Surrogate-model predictions

Within surrogate r2SCAN+rVV10, orthorhombic RuGa₂(010) with a face-centered cubic platinum(110) overlayer (remark: this method failed a lab check: work of separation) is found to have a work of separation of 3.9 J/m².

I4/mmm ZrH2(101) on Pm-3m TiTc(100) was studied in surrogate r2SCAN+rVV10, where its work of separation equals 4 J/m².

Within surrogate r2SCAN+rVV10, body-centered cubic sodium(110) with a cubic MgAu(111) overlayer is found to have a work of separation of 1.3 J/m².

Within surrogate r2SCAN+rVV10, CoAl(110) on HfSi2(111) (C49 structure) (remark: this method has passed no lab check, and failed one on pairs that react) is found to have a work of separation of 3.2 J/m².

Within surrogate r2SCAN+rVV10, cubic aluminum phosphide (110) with a cubic lithium sulfide (110) overlayer is found to have a work of separation of 1.5 J/m².

Within surrogate r2SCAN+rVV10, P63mc MgTe(10-10) on Pnnm FeSe2(010) is found to have a work of separation of 0.7 J/m².

Within surrogate r2SCAN+rVV10, D8m pentatungsten trisilicide (110) with a trigonal titanium ditelluride (0001) overlayer is found to have a work of separation of 1.3 J/m².

Within surrogate r2SCAN+rVV10, FeSi-type PdGa(110) with a tetragonal titanium aluminide (101) overlayer is found to have a work of separation of 3.3 J/m².

hexagonal BaAgSb(101̄0) with a cubic hafnium dodecaboride (110) overlayer was studied in surrogate r2SCAN+rVV10 (remark: this method failed a lab check: work of separation), where its work of separation equals 1.4 J/m².

cubic lithium selenide (110) with a hexagonal niobium nitride (101̄0) overlayer was studied in surrogate r2SCAN+rVV10 (remark: this method failed a lab check: work of separation), where its work of separation equals 0.7 J/m².

rhombohedral thorium(IV) nitride (0001) with a tetragonal HfSiS(001) overlayer was studied in surrogate r2SCAN+rVV10 (remark: this method failed a lab check: work of separation), where its work of separation equals 0.7 J/m².

cubic ZrRh₃(111) with a hexagonal scandium diboride (0001) overlayer was studied in surrogate r2SCAN+rVV10, where its work of separation equals 5.6 J/m².

I4/m Zr5Te4(110) on P63/mmc NiSb(10-10) was studied in surrogate r2SCAN+rVV10, where its work of separation equals 1 J/m².

P-3m1 Nd2O2S(0001) on Ibam Ba2ZnAs2(110) was studied in surrogate r2SCAN+rVV10, where its work of separation equals 0.4 J/m².

tetragonal titanium aluminide (110) with a tetragonal diiron boride (211) overlayer was studied in surrogate r2SCAN+rVV10, where its work of separation equals 4.1 J/m².

Within surrogate r2SCAN+rVV10, I4/mmm RbAgO(110) on Pnma TaVO5(100) is found to have a work of separation of 0.4 J/m².

CuZn(110) in contact with tungsten monoboride (110) was studied in surrogate r2SCAN+rVV10 (remark: this method has passed no lab check, and failed one on pairs that react), where its work of separation equals 2.9 J/m².

Within surrogate r2SCAN+rVV10, cubic potassium magnesium fluoride (110) with an orthorhombic Nb₅B₆(010) overlayer (remark: this method failed a lab check: work of separation) is found to have a work of separation of 0.9 J/m².

Within surrogate r2SCAN+rVV10, 4H silicon carbide (101̄0) with a hexagonal tungsten diboride (0001) overlayer (remark: this method failed a lab check: work of separation) is found to have a work of separation of 4.4 J/m².

Within surrogate r2SCAN+rVV10, Pnma Ni2Si(101) on Pnma PtGe(001) is found to have a work of separation of 2.8 J/m².

Within surrogate r2SCAN+rVV10, tin selenide (010) [Cmcm] with a rhombohedral RbNdSe₂(101̄1) overlayer is found to have a work of separation of 0.3 J/m².

Within surrogate r2SCAN+rVV10, orthorhombic lanthanum gallate (110) with a D019 trititanium aluminide (101̄0) overlayer (remark: this method failed a lab check: work of separation) is found to have a work of separation of 3.2 J/m².

Within surrogate r2SCAN+rVV10, orthorhombic Nb₂B₃(010) with a tetragonal SrGa₄(101) overlayer is found to have a work of separation of 3.1 J/m².

Within surrogate r2SCAN+rVV10, body-centered cubic tungsten(110) with a B1 terbium monotelluride (100) overlayer is found to have a work of separation of 2.1 J/m².